Within ML-r²SCAN+rVV10, pyrochlore La2Sn2O7(100) grown on tetragonal BaMoO4(001) (remark: this method failed a lab check) is found to have a work of separation of 1.14 J/m^2. Within ML-r²SCAN+rVV10, Pnma BaI2(001) on C2/m In2Ge2O7(010) (remark: this method failed a lab check) is found to have a work of separation of 0.87 J/m^2. Within ML-r²SCAN+rVV10, monoclinic Pd5B2(201) grown on hexagonal MoSe2(0001) (remark: this method failed a lab check) is found to have a work of separation of 0.99 J/m^2. β′-TaRu(101) grown on tetragonal Hg2GeSe4(001) was studied in ML-r²SCAN+rVV10 (remark: this method failed a lab check), where its work of separation equals 2.40 J/m^2. hexagonal WSe2(0001) grown on orthorhombic Ni2Ge(101), coincidence cell 3 was studied in ML-r²SCAN+rVV10 (remark: this method failed a lab check), where its work of separation equals 0.88 J/m^2. trigonal V6C5(0001) grown on rhombohedral ZnGeO3(0001) was studied in ML-r²SCAN+rVV10 (remark: this method failed a lab check), where its work of separation equals 1.21 J/m^2. tetragonal Sn(110) grown on tetragonal LaCuOSe(101) was studied in ML-r²SCAN+rVV10 (remark: this method failed a lab check), where its work of separation equals 0.74 J/m^2. Within ML-r²SCAN+rVV10, cubic Sr3SnO(100) grown on zinc-blende ScP(111)A, coincidence cell 2 (remark: this method failed a lab check) is found to have a work of separation of 1.46 J/m^2. Within ML-r²SCAN+rVV10, wurtzite-derived Zn2PN3(100) grown on α-CdP2(010) (remark: this method failed a lab check) is found to have a work of separation of 0.91 J/m^2. Within ML-r²SCAN+rVV10, rhombohedral RbDyS2(11-20) grown on cubic GaAs(110) (remark: this method failed a lab check) is found to have a work of separation of 0.61 J/m^2. Fm-3m Pb(111) on Pm-3m HfRu(110) was studied in ML-r²SCAN+rVV10 (remark: this method failed a lab check), where its work of separation equals 2.30 J/m^2. orthorhombic Ta3N5(110) grown on tetragonal BiOCl(001), coincidence cell 2 was studied in ML-r²SCAN+rVV10 (remark: this method failed a lab check), where its work of separation equals 0.40 J/m^2. Within ML-r²SCAN+rVV10, trigonal Ge2Sb2Te5(0001) grown on trigonal SiO2(10-11), coincidence cell 2 (remark: this method failed a lab check) is found to have a work of separation of 0.80 J/m^2. β-YSF(0001) grown on 4H-CdBr2(0001) [4H polytype] was studied in ML-r²SCAN+rVV10 (remark: this method failed a lab check), where its work of separation equals 0.15 J/m^2. Within ML-r²SCAN+rVV10, Fm-3m SnF3(111) on Fm-3m Na2Se(111) (remark: this method failed a lab check) is found to have a work of separation of 0.74 J/m^2. Within ML-r²SCAN+rVV10, rhombohedral Ga2O3(0001) grown on cubic CdS(110) (remark: this method failed a lab check) is found to have a work of separation of 0.81 J/m^2.